# Neural-network predictions (not first-principles results)

We ran ML-r2SCAN on tetragonal IrTi3 in P42/nbc, tetragonal and found that its shear elastic modulus is 58 GPa.
We ran ML-r2SCAN on HfIr3 on ZnO(10-10) and found that its interfacial energy is 0.45 J/m2.
When LiNiIrO4 in Imma is calculated with ML-r2SCAN+U and HSE06, the ε_inf is 6.53.
When vacancy-mediated lutetium self-diffusion in monoclinic LuPO4 (lutetium orthophosphate) in P2/c, monoclinic (ion charge: 3, path: the easiest) is calculated with ML-HSE06 on a learned potential's paths, the migration energy is 2.75 eV.
We ran an ML model of a dielectric-dependent hybrid + SOC on the interface of La0.5Bi0.5InO3 with LaGaO3, coherently strained to (001)-oriented KTaO3 (remark: this method failed a lab check) and found that its valence band step from LaGaO3 to La0.5Bi0.5InO3 is 0.82 eV.
When monoclinic Zn6Pt5Ni in P2/m, monoclinic is calculated with ML-r2SCAN, the Drude plasma frequency is 6.76 eV.
When non-crystalline GaSeS8 is calculated with ML-r2SCAN+D3 (remark: a learned potential made the glass), the formation energy is -0.07 eV atom⁻¹.
When monoclinic ZrSi3O8 in P21/c, monoclinic is calculated with ML-r2SCAN+D4, the estimated energy band gap is 5.28 eV.